Surrogate-model predictions for materials that may not exist (not simulated directly)

When the (210) face of Al1 Hf2 Ru1 (Fm3̄m, cubic) is calculated with ML-r²SCAN, the E_surf is 1.65 J/m2. When the (010) face of Ba1 Bi4 O15 Sn2 Ti2 (Cmc2₁, orthorhombic) is calculated with ML-r2SCAN+rVV10, the E_surf is 1.09 J/m2. When the (0001) surface of CoPb (P-62m) is calculated with ML-r²SCAN, the E_surf is 0.47 J/m2. We ran ML-r²SCAN on the (112̄6) face of Mo15 Se19 (R3̄c, rhombohedral) and found that its E_surf is 0.37 J/m2. When the (001) surface of Ba2Pd3PtTl2Ga2 (P-4) is calculated with ML-r²SCAN, the E_surf is 0.71 J/m2. When the (111̄) face of Cu1 Sr4 Te8 (Cc, monoclinic) is calculated with ML-r2SCAN+U+rVV10, the E_surf is 0.43 J/m2. We ran ML-r2SCAN+rVV10 on the (101) surface of TiGe2 (Fddd) and found that its E_surf is 1.65 J/m2. We ran ML-r²SCAN on the (112̄) face of Br1 Cs2 F5 (P2₁/m, monoclinic) and found that its E_surf is 0.14 J/m2. When the (001) face of Ga6 Ta5 V5 (Pm, monoclinic) is calculated with ML-r²SCAN, the E_surf is 2.24 J/m2. We ran ML-r²SCAN on the (11-20) surface of Ag3Zn7Al (P3m1) and found that its E_surf is 0.82 J/m2. When the (100) face of Bi1 O4 V1 (Pnna, orthorhombic) is calculated with ML-r²SCAN, the E_surf is 0.52 J/m2. When the (051) face of O7 Ru2 Se2 (Imm2, orthorhombic) is calculated with ML-r²SCAN, the E_surf is 0.71 J/m2. When the (021) surface of KCu2H3P2O8F2 (C2/m) is calculated with ML-r²SCAN, the E_surf is 0.36 J/m2. When the (011̄2) face of Ge1 Mn1 O6 Sc2 (R3̄, rhombohedral) is calculated with ML-r2SCAN+U, the E_surf is 1.24 J/m2. We ran ML-r²SCAN on the (110) face of Ga4 Re1 (Cm, monoclinic) and found that its E_surf is 1.15 J/m2. We ran ML-r²SCAN on the (010) face of Ga6 Ir5 Rh1 (Cmmm, orthorhombic) and found that its E_surf is 1.16 J/m2. We ran ML-r²SCAN on the (110) surface of Sr5Sn8B12 (Pmn21) and found that its E_surf is 0.90 J/m2. We ran ML-r²SCAN on the (001) surface of ScPt2Ag (P4/mmm) and found that its E_surf is 1.56 J/m2. When the (013) surface of K8Sb2Se (Immm) is calculated with ML-r2SCAN+rVV10, the E_surf is 0.31 J/m2. We ran ML-r²SCAN on the (110) face of F4 Sn1 Sr1 (P4/nmm, tetragonal) and found that its E_surf is 0.30 J/m2. When the (10-10) surface of HfTcP (P-62m) is calculated with ML-r2SCAN+rVV10, the E_surf is 2.68 J/m2. When the (114) face of Ni3 Rh1 (I4/mmm, tetragonal) is calculated with ML-r2SCAN+rVV10, the E_surf is 2.45 J/m2. When the (100) surface of PIF2 (Ama2) is calculated with ML-r²SCAN, the E_surf is 0.03 J/m2. We ran ML-r²SCAN on the (100) face of Cr2 F12 Mg3 (P2₁/c, monoclinic) and found that its E_surf is 0.73 J/m2.